Estimates from a network trained on simulations for real and hypothetical materials.

We ran ML-r2SCAN on Ba2AgSi6Ga in C2/m and found that its imaginary part of the dielectric constant due to interband transitions at 2 eV is 20.
We ran ML-r2SCAN on Ca2GaZn4Pd3 in P-4m2 and found that its imaginary part of the dielectric constant due to interband transitions at 2 eV is 11.
When La6Ag3Al in P21/m is calculated with ML-r2SCAN, the imaginary part of the dielectric constant due to interband transitions at 2 eV is 17.
We ran ML-r2SCAN on CaPd9Pb2 in P4/mmm and found that its imaginary part of the dielectric constant due to interband transitions at 2 eV is 26.
When IrSnBi in F-43m is calculated with ML-r2SCAN, the imaginary part of the dielectric constant due to interband transitions at 2 eV is 18.
We ran ML-r2SCAN on Ba3InVSi2 in Imm2 and found that its imaginary part of the dielectric constant due to interband transitions at 2 eV is 14.
When SrAu2Te2 in P4/nmm is calculated with ML-r2SCAN, the imaginary part of the dielectric constant due to interband transitions at 2 eV is 9.
We ran ML-r2SCAN on CaLaAuGa in F-43m and found that its imaginary part of the dielectric constant due to interband transitions at 2 eV is 19.